formula & space group & theory & hole mass [m_e] \\
\hline
GaWO4F & C2/c & ML-r2SCAN+U & 4 \\